Estimates, from a fitted model

Each compound, then its ML-estimated thermal conductivity [W/(m K)]
W0.77Mo0.23O3: 4.93
ZrTe4W2: 1.67
GaBi3Te6: 0.72
Cd8Sn3Ge: 22.6
Au50Hf15La35 (P21/m): 8.4
BaAg2SnO4: 1.63
Gd2SeS: 13.2
MnPTe3: 3.39
I4MoO (P-1): 1.00
Nb4GeTe4: 1.21
SrSnAs2: 1.74
V2Cd2HIO10: 1.26
Bi3FeAlSe7: 0.66
LiLu(WO4)2: 3.05
K4WO5: 1.50
CsZn3HS4: 1.20
CaZn2Bi2: 2.09
Ag3NbS1.2Se2.8: 0.70
Rb3BiSe3: 0.57
Cr4Se3: 1.97
CdCl: 1.27
In0.85B0.15N: 12.6
Ir8O23: 35.3
K(PdS)2: 5.1
CoPN: 28.2
Ca3Zr2S7: 1.73
CdO0.19S0.81: 4.69
K0.94Rb0.06Br: 2.47
Mg0.85Cu0.15O: 9.3
ZrScAs: 14.3
SrS4: 1.22
Tl2S3: 0.74